# Neural-network predictions for real and hypothetical materials (not first-principles results)

We ran ML-PBEsol on Al$_{3}$Zn$_{5}$MoN$_{5}$ (space group Pnma) and found that its electron-phonon resistivity at 300 K is 27 μΩ·cm.
When Nb$_{2}$MoTc$_{2}$ (space group P4mm) is calculated with ML-r2SCAN, the electron-phonon resistivity at 300 K is 7 μΩ·cm.